Surrogate-model predictions

With estimated r²SCAN+rVV10, we obtain for CsBr (110) (Pm-3m) on top of SrF2 (110) (Fm-3m) a work of separation of 0.7 J/m².

Calculations on Nb3Pt (111) (Pm-3n) on top of Ti5Si3 (0001) (P63/mcm) with estimated r²SCAN+rVV10 yield a work of separation of 4.7 J/m².

Calculations on TaTe4 (110) (P4/mcc) on top of ZrMo2 (110) (Fd-3m) with estimated r²SCAN+rVV10 yield a work of separation of 2.6 J/m².

With estimated r²SCAN+rVV10, we obtain for PrCuS2 (001) (P21/c) on top of CaCrO4 (100) (I41/amd) a work of separation of 0.7 J/m².

Calculations on the N-terminated TaN (11−21) (ε-TaN type)/TiAl (101) interface with estimated r²SCAN+rVV10 (remark: this method has passed no lab check, and failed one on pairs that react) yield a work of separation of 3.5 J/m².

Calculations on Fm-3m HoN(100) on Fm-3m RbI(110) with estimated r²SCAN+rVV10 yield a work of separation of 0.3 J/m².

With estimated r²SCAN+rVV10, we obtain for R-3m Bi(01-12) on Pnma Ni2Si(001) a work of separation of 1.8 J/m².

With estimated r²SCAN+rVV10, we obtain for RbCl (110) (Fm-3m) on top of YOF (0001) (R-3m) a work of separation of 0.3 J/m².